crystal; space group; theory; estimated energy band gap [eV]
monoclinic Ga2Nb2Ba3Se2O15; Cm, no. 8; ML-G0W0 with spin-orbit coupling; 5.21
trigonal Mg3Te2Se; P3m1, no. 156; ML-G0W0 with spin-orbit coupling; 3.42
TaCr4Cd2In8SeS2; P4mm; ML-HSEsol; 0.00
K11Cd2Sb5; P-1; ML-HSE; 1.18
tetragonal Co3ZnBa8Si8O28; P-4, no. 81; ML-HSE; 4.48
rhombohedral AlZnAsTe; R3m, no. 160; ML-HSE; 2.12
tetragonal CuIn7Na6Te9O2; I-42d, no. 122; ML-HSE06+D3; 1.23
hexagonal CoTi6Te2; P-62m, no. 189; ML-HSE; 0.00
hexagonal zirconium(II) iodide (ZrI2); P63/mmc, no. 194; ML-HSE06 with spin-orbit coupling; 0.75
monoclinic In2Fr2As2O; C2/m, no. 12; ML-HSE; 1.45
tetragonal InCuGe2P4; I-4, no. 82; ML-DD-RSH-CAM with spin-orbit coupling; 1.36
monoclinic In2SrSe4; Cc, no. 9; ML-HSE; 2.37